Learned estimates of DFT results for materials that may not exist (not calculations):

| Crystal | Space group | Functional | Result |
|---|---|---|---|
| trigonal Ir<sub>2</sub>Au<sub>3</sub> | P-3m1 | ML-r²SCAN | DOS(E<sub>F</sub>) 0.66 per eV per atom |
| orthorhombic YAuSnS<sub>3</sub> | Cmcm | ML-r2SCAN shifted to the HSE06 gap | long-wavelength refractive index 3.1 |
| triclinic zirconium tetrafluoride (ZrF<sub>4</sub>) | P-1 | ML-r²SCAN | DOS effective mass m<sub>d</sub>* of the conduction band 3 m_0 |
| monoclinic Rb<sub>3</sub>Ba<sub>2</sub>NpO<sub>6</sub> | C2/m | ML-r²SCAN | energy offset of the next same-spin conduction band 0.0 eV |
| monoclinic Zr<sub>2</sub>Re<sub>3</sub>Pb<sub>3</sub>Br<sub>3</sub>O<sub>16</sub> | P2/c | ML-r2SCAN+SOC | magnitude of the valence-band spin splitting 0.0 meV |
| tetragonal EuPt<sub>2</sub>As<sub>2</sub> | I4/mmm | ML-r²SCAN | unscreened plasma energy (minimum over polarisation directions) 3.4 eV |
| tetragonal CeNCl | P4/nmm | ML-r2SCAN shifted to the HSE06 gap+SOC | optical constant n at 589 nm 3.1 |
| trigonal Li<sub>2</sub>SeBr<sub>6</sub> | P-31m | ML-r2SCAN shifted to the HSE06 gap+SOC | RI at 589 nm (polarization ⊥ c) 2.9 |